Surrogate-model predictions

Crystal; Symmetry; System; Functional; Remark; Result
4H-silicon carbide; P63mc, No. 186; diffusion of interstitial vanadium, neutral; ML-HSE06 hybrid DFT; -; migration barrier 2.96 eV
HfSiO4 (hafnium silicate); I41/amd, No. 141; Re substituting for Hf next to interstitial N; ML-HSE06 hybrid DFT; shallow levels aren't counted; (-4/-5) thermodynamic transition level above the valence band edge 7.06 eV
wurtzite GaN; P63mc; Mg on Ga's site next to a vacancy of N; estimated HSE06 hybrid DFT; -; binding energy of the complex (isolated defects minus complex) for (Mg_Ga–V_N)^+2 formed from Mg_Ga^-1 + V_N^+3 1.63 eV
Si (silicon); -; lattice vacancy next to interstitial N; ML-HSE06 hybrid DFT; shallow levels aren't counted; (+1/0) thermodynamic transition level above the valence band edge 0.29 eV
corundum (alumina); -; interstitial Na next to a native O interstitial; surrogate HSE06 hybrid DFT; shallow levels aren't counted; (+2/+1) thermodynamic transition level above the valence band edge 0.75 eV
monoclinic hafnium oxide; P21/c, No. 14; Nb substituting for Hf next to Ta substituting for Hf; surrogate HSE06 hybrid DFT; -; binding energy of the complex (isolated defects minus complex) for (Nb_Hf–Ta_Hf)^-2 formed from Nb_Hf^-1 + Ta_Hf^-1 -0.07 eV
rhombohedral perovskite lanthanum aluminate; -; In substituting for La next to interstitial Fe; ML-predicted HSE06 hybrid DFT; -; binding energy of the complex (isolated defects minus complex) for (In_La–Fe_i)^+1 formed from In_La^0 + Fe_i^+1 0.46 eV
AlN (aluminum nitride); -; diffusion of interstitial S, +2 charge state; ML-estimated r2SCAN meta-GGA; -; migration barrier 1.68 eV
sinoite (disilicon dinitride oxide); -; Y substituting for Si next to Y substituting for Si; estimated HSE06 hybrid DFT; -; binding energy of the complex (isolated defects minus complex) for (Y_Si–Y_Si)^+2 formed from Y_Si^+1 + Y_Si^+1 0.64 eV
ZnTe; F-43m; Be on Zn's site next to Re on Zn's site; ML-estimated HSE06 hybrid DFT; -; binding energy of the complex (isolated defects minus complex) for neutral pair from neutral constituents 0.1 eV
monoclinic gallium oxide; -; Zr substituting for Ga next to interstitial F; ML-estimated HSE06 hybrid DFT; shallow levels aren't counted; (+1/0) thermodynamic transition level below the conduction band edge 3.35 eV
quartz (silica); P3221, No. 154; Mg substituting for Si next to a Si antisite on the O site; ML-HSE06 hybrid DFT; -; binding energy of the complex (isolated defects minus complex) for Fermi energy at mid-gap 4.25 eV
zinc-blende ZnS; -; Zn monovacancy next to interstitial vanadium; estimated HSE06 hybrid DFT; -; binding energy of the complex (isolated defects minus complex) for Fermi energy at the conduction band edge 1.29 eV
tungstenite (tungsten disulfide); P63/mmc, No. 194; Cd substituting for W next to interstitial N; ML-HSE06 hybrid DFT; -; binding energy of the complex (isolated defects minus complex) for Fermi energy at mid-gap 1.18 eV
GaAs (gallium arsenide); -; As antisite on the Ga site next to Cl substituting for As; ML-estimated HSE06 hybrid DFT; shallow levels aren't counted; (+2/+1) thermodynamic transition level above the valence band edge 0.86 eV
InP; F-43m; C migration by the vacancy mechanism, zinc-blende, on P's site, paired with a vacancy of P, charge +2; ML-estimated r2SCAN meta-GGA; -; migration barrier 2.09 eV